Machine-learning estimates, not calculations

crystal, symmetry, case, functional, result
α-Al2O3, -, "Al vacancy next to an extra, interstitial Be atom", surrogate HSE06, complex binding energy with E_F at the conduction band's bottom 0.81 eV
4H-SiC, P63mc, nearest-neighbor pair of O at a C site and Ga at a C site, estimated HSE06, stabilization energy of the pair in Ga_C(-1) + O_C(0) → Ga_C–O_C(-1) 0.98 eV